A fitted model's guesses for possibly hypothetical materials:

When potassium dimolybdate in P2<sub>1</sub>/c, No. 14 is calculated with ML-r²SCANh, the ε<sub>∞</sub> is 3.3.
We ran ML-r²SCAN on Ni<sub>4</sub>B<sub>3</sub>/CdSe (0001) and found that its interfacial energy is 1.4 J m⁻².
When migration of the S interstitial in zinc sulfide in P6<sub>3</sub>mc, No. 186 (path: the easiest) is calculated with ML-HSE06 on a learned potential's paths, the migration barrier is 0.5 eV.
When CaHNiO<sub>5</sub>P in P2<sub>1</sub>2<sub>1</sub>2<sub>1</sub>, No. 19 is calculated with ML-HSE, the estimated E<sub>g</sub> is 5.2 eV.
When Ga<sub>5</sub>NiTa(112) surface in P4/mmm, No. 123 is calculated with ML-r²SCAN, the workfunction is 4.5 eV.
We ran ML-r²SCAN+rVV10 on melt-quenched amorphous (ZnO)<sub>0.53</sub>(La<sub>2</sub>O<sub>3</sub>)<sub>0.258</sub>(ZrO<sub>2</sub>)<sub>0.146</sub>(In<sub>2</sub>O<sub>3</sub>)<sub>0.066</sub> (remark: a learned potential made the glass) and found that its Young's modulus (Y) is 88 GPa.
When Al<sub>7</sub>InLa<sub>7</sub>O<sub>24</sub>Sc in Fmm2, No. 42 is calculated with ML-r²SCAN, the ε<sub>∞</sub> is 4.3.
We ran ML-r²SCAN+rVV10 with HSE06 band edges on O<sub>P</sub> in ordered Ba<sub>0.5</sub>Ca<sub>0.5</sub>P in P-62m, No. 189 (remark: further charges may be stable) and found that its trap level E<sub>t</sub> − E<sub>v</sub> (+/0) is 0.2 eV.